At the ML-DFT-HSE06 level, a (0001)-oriented rhombohedral La2ZnSnO6 surface [R-3] (from the bulk band edges) shows a valence band maximum below the vacuum level of 5.81 eV.
At the ML-DFT-HSE06 level, a (103)-oriented triclinic Ca6Dy6Si2GeO21 surface [P-1] (from the bulk band edges) (remark: 4f levels left out) shows a valence band maximum below the vacuum level of 6.40 eV.
According to ML-DFT-r2SCAN, a (0001)-oriented rhombohedral gallium fluoride surface (from the bulk band edges) has a valence band maximum below the vacuum level of 11.65 eV.
According to ML-DFT-HSE06, a (31-1)-oriented monoclinic K3Mg2SbO6 surface [C2/m] (from the bulk band edges) has a valence band maximum below the vacuum level of 5.21 eV.